tetragonal BeZn₃Se₄ [I4̄2m], neutral Be vacancy, μ_Be at the Be-rich limit by ML-DFT-r2SCAN => formation energy E_f 3.90 eV
orthorhombic CdBiKSe₃ [Cmcm], neutral Se vacancy, μ_Se at the Se-rich limit by ML-r²SCAN+rVV10 => formation energy E_f 2.01 eV
orthorhombic WNbSrO₆ [P2₁2₁2₁], neutral Sr vacancy, μ_Sr at the Sr-rich limit by ML-DFT-r2SCAN => formation energy E_f 4.64 eV
monoclinic Cd₄GeSe₆ [Cc], neutral Se vacancy, μ_Se at the Se-rich limit by ML-r²SCAN+rVV10 => formation energy E_f 1.66 eV
cubic YLa₃S₆ [Ia3̄], neutral S vacancy, μ_S at the S-rich limit by ML-DFT-r2SCAN => formation energy E_f 4.66 eV
tetragonal Ga₅CuZr [P4/mmm], neutral Ga vacancy, μ_Ga at the Ga-rich limit by ML-DFT-r2SCAN => formation energy E_f -0.17 eV
U3Ta2Mn9Co4Pd9 [R-3m], neutral Co vacancy, Co-rich by ML-DFT-r2SCAN => formation energy E_f 1.25 eV
tetragonal BiAg₄Al₃Te₄S₄ [P4], neutral Ag vacancy, μ_Ag at the Ag-rich limit by ML-r²SCAN+rVV10 => formation energy E_f 0.57 eV